Estimates for ideal, clean interfaces

| compound | functional | remark | work of separation [J/m²] |
|---|---|---|---|
| LiGa (111) grown on Ta2C (01-11) | ML-predicted r²SCAN+rVV10 | - | 2 |
| LaPd3 (111) grown on Zr2Ni (110) | ML-predicted r²SCAN+rVV10 | - | 3.02 |
| HfSi (210) grown on TiGa3 (112) | ML-predicted r²SCAN+rVV10 | - | 2.77 |
| La(001) on W2C(101) (ζ-Fe2N structure) | ML-predicted r²SCAN+rVV10 | this method has passed no lab check, and failed one on pairs that react | 3.29 |
| Na3P (10-10) grown on CaPtF6 (01-12) | ML-predicted r²SCAN+rVV10 | - | 1.24 |
| Ti3O (10-10) grown on ZnO (10-10) | ML-predicted r²SCAN+rVV10 | this method failed a lab check: work of separation | 2.98 |
| Pm-3n Nb3Pt(111) on P63/mmc CrSb(0001) | ML-predicted r²SCAN+rVV10 | - | 3.54 |
| TiAl(101) on Nb2O5(100) (B-type pentoxide structure) | ML-predicted r²SCAN+rVV10 | this method failed a lab check: a work of adhesion's change between two substrates | 2.07 |
| CoAl(110) on HfGeO4(001) (scheelite structure) | ML-predicted r²SCAN+rVV10 | this method failed a lab check: a work of adhesion's change between two substrates | 1.56 |
| Ti (0001) on top of anti-anatase-structured Mo2N (100) | ML-predicted r²SCAN+rVV10 | this method has passed no lab check, and failed one on pairs that react | 4.64 |
| Nb3B4 (001) grown on Na4OI2 (001) | ML-predicted r²SCAN+rVV10 | this method failed a lab check: work of separation | 0.64 |
| LaRh2 (110) grown on GaP (110) | ML-predicted r²SCAN+rVV10 | this method failed a lab check: work of separation | 2.48 |
| Zn (10-10) grown on V2O5 (001) | ML-predicted r²SCAN+rVV10 | this method failed a lab check: work of separation | 0.97 |
| ZrB2 (11-20) grown on P (010) | ML-predicted r²SCAN+rVV10 | this method failed a lab check: work of separation | 1.82 |
| CaF2 (110) grown on Sr3V2O8 (01-12) | ML-predicted r²SCAN+rVV10 | - | 1.05 |
| P41212 SiO2(100) on R-3m RbHoSe2(10-11) | ML-predicted r²SCAN+rVV10 | - | 1.56 |
| Ba2MgWO6 (111) grown on YTaO4 (001) | ML-predicted r²SCAN+rVV10 | - | 1.28 |
| Fm-3m Al(111) on Pnma Ir3Si4(100) | ML-predicted r²SCAN+rVV10 | - | 2.52 |
| Co2FeAl (110) grown on MoO3 (100) | ML-predicted r²SCAN+rVV10 | this method failed a lab check: work of separation | 1.51 |
| Fm-3m Pt(100) on P-43n Ag3PO4(100) | ML-predicted r²SCAN+rVV10 | this method failed a lab check: work of separation | 1.87 |
| WSi2 (110) grown on BaMg2P2 (0001) | ML-predicted r²SCAN+rVV10 | this method failed a lab check: work of separation | 1.8 |
| hexagonal C (0001) grown on LaBO3 (100) | ML-predicted r²SCAN+rVV10 | this method failed a lab check: work of separation | 0.33 |
| rhombohedral LaAlO3 (0001) grown on MgH2 (101) | ML-predicted r²SCAN+rVV10 | - | 1.55 |
| Ir (110) grown on PtSi (101) | ML-predicted r²SCAN+rVV10 | - | 4.03 |
| NiAl (110) on top of zircon-structured HfSiO4 (101) | ML-predicted r²SCAN+rVV10 | this method failed a lab check: a work of adhesion's change between two substrates | 1.19 |
| Pm-3m Ca3BiN(100) on Immm K2PtS2(001) | ML-predicted r²SCAN+rVV10 | - | 0.67 |
| fcc Co (111) grown on SrMg2Sb2 (10-11) | ML-predicted r²SCAN+rVV10 | this method failed a lab check: work of separation | 1.51 |
| P4132 Ta3Al2C(100) on I41/amd Zr9S2(001) | ML-predicted r²SCAN+rVV10 | - | 4.46 |
| SrO (100) grown on LuNbO4 (110) | ML-predicted r²SCAN+rVV10 | - | 0.99 |
| R-3m Bi(01-12) on Fm-3m Rh2P(110) | ML-predicted r²SCAN+rVV10 | - | 1.94 |
| Ir3Si4 (100) grown on BaAg5 (10-10) | ML-predicted r²SCAN+rVV10 | - | 2.14 |
| Be (0001) on top of FeB-structured HfSi (111) | ML-predicted r²SCAN+rVV10 | this method has passed no lab check, and failed one on pairs that react | 2.72 |